Learned estimates of DFT results for real and hypothetical materials (not calculations)

[ML-r2SCAN+rVV10] ZnAl2GeAs4 in P-42m, (001) surface: valence band maximum below the vacuum level = 5.0 eV
[ML-r2SCAN+rVV10] Al₇AsN₈(010) in Cmc2₁: valence band maximum below the vacuum level = 5.5 eV
[ML-r2SCAN+rVV10] Lu₃IrO₆(112) in P2₁/c: valence band maximum below the vacuum level = 4.7 eV
[ML-r2SCAN] Y₉Ga₅S₂₁(10-10) in P6₃: valence band maximum below the vacuum level = 5.7 eV
[ML-r2SCAN] K₂PuCr₂Si₂S₁₀(1-12) in P1: valence band maximum below the vacuum level = 5.1 eV
[ML-r2SCAN+U] Ni₆In₂O₉(2-1-16) in R-3: valence band maximum below the vacuum level = 5.2 eV
[ML-r2SCAN+rVV10] Al₂TeSe₂(110) in I4₁md: valence band maximum below the vacuum level = 5.7 eV
[ML-r2SCAN] HgFeO₂(11-2) in C2/m: valence band maximum below the vacuum level = 5.1 eV
[ML-r2SCAN+rVV10] Ba3SbBiO3 in P63/mmc, (11-28) surface: valence band maximum below the vacuum level = 2.9 eV
[ML-r2SCAN+rVV10] Na4GaP7 in P1, (100) surface: valence band maximum below the vacuum level = 3.8 eV
[ML-r2SCAN] Al₃₁BN₃₂(110) in P-43m: valence band maximum below the vacuum level = 5.6 eV
[ML-r2SCAN] Lu2MgS4 in P4/n, (101) surface: valence band maximum below the vacuum level = 5.7 eV
[ML-r2SCAN+U] NiSe₂O₅ (nickel diselenite) in Pbcn, (001)-oriented surface: valence band maximum below the vacuum level = 6.2 eV
[ML-r2SCAN+rVV10] Rb₂CdV₂O₇(001) in P4₂/mnm: valence band maximum below the vacuum level = 4.6 eV
[ML-r2SCAN] Cs₂TaO₄(001) in P-1: valence band maximum below the vacuum level = 4.5 eV
[ML-r2SCAN+rVV10] NaZnAsS₄(110) in I-4: valence band maximum below the vacuum level = 6.2 eV
[ML-r2SCAN] Sr4Nb3F23 in Cc, (010) surface: valence band maximum below the vacuum level = 9.2 eV
[ML-r2SCAN+rVV10] Hg₃As₄Se₁₂Br₂(001) in P-1: valence band maximum below the vacuum level = 6.1 eV
[ML-r2SCAN] GeDy₂O₅(001) in P2₁ (remark: 4f levels left out): valence band maximum below the vacuum level = 5.9 eV
[ML-r2SCAN+rVV10] CaZn2Sn3N6 in Pna21, (010) surface: valence band maximum below the vacuum level = 4.8 eV
[ML-r2SCAN+rVV10] Ba12Sr9Ca3Sb8P8 in P-42m, (101) surface: valence band maximum below the vacuum level = 2.9 eV
[ML-r2SCAN] CsSbTeO6 in P312, (0001) surface: valence band maximum below the vacuum level = 5.4 eV
[ML-r2SCAN] CrFe3Mo2O12 in P42/mnm, (110) surface: valence band maximum below the vacuum level = 6.6 eV
[ML-r2SCAN] CsCrP₂S₇(100) in C2: valence band maximum below the vacuum level = 5.4 eV